Estimated by a model fitted to DFT

ML-predicted HSE06 hybrid DFT gives the F-Nb pair ($\mathrm{F_{O}}$–$\mathrm{Nb_{Hf}}$) in ferroelectric orthorhombic hafnium oxide (remark: shallow levels aren't counted) an E(2-/3-) - E$_{VBM}$ of 5.53 eV.

ML-predicted HSE06 hybrid DFT gives the Ga-N pair ($\mathrm{Ga_{Si}}$–$\mathrm{N_{Si}}$) in 4H-silicon carbide a pairing energy for E$_{F}$ at the CBM (energy cost of separating the pair) of -0.2 eV.